These calculated values have been blurred a little, so none is exact.

As for interstitial Fe diffusion in ordered In0.5Ga0.5As (P-4m2, no. 115, ordered zinc-blende, q=+1, unpaired electrons: 3) (remark: The search reached its limit of time before it had tried every likely hop, so a lower path is likelier than usual), the migration barrier (within the (0 0 1) plane) with approximate r2SCAN comes out at 0.74 eV.
The approximate HSE06 data give the transition level above valence band (+2/+1) for Vac_O–F_O in m-HfO2 as 3.6 eV.
[approximate r2SCAN] The binding energy (positive if they attract) (Mg_B(0) + Mg_B(0) → Mg_B–Mg_B(0)) for Mg on B's site next to Mg on B's site in h-BN (P63/mmc) (remark: Mg_B–Mg_B can rearrange into a lower defect) is 2.67 eV.
Method: approximate HSE06; property: transition level above valence band (0/-2); structure: N on O's site next to Si on Sc's site in cubic Sc2O3 (Ia-3); value: about 5.1 eV.
Turning to Te in place of P at the interface of In0.5Al0.5P on In0.5Ga0.5P(001) (0.78×10¹⁴ per cm²), the approximate r2SCAN segregation energy (from the interior of In0.5Al0.5P) amounts to about -0.1 eV.
In the case of Tl substituting for Ge or Si at the Si/Si0.75Ge0.25(001) interface (at a coverage of 0.83 × 10¹⁴ atoms cm⁻²) (remark: the alloy is an ordered stand-in), the segregation energy (from the interior of Si0.75Ge0.25) from approximate r2SCAN is 0.05 eV.
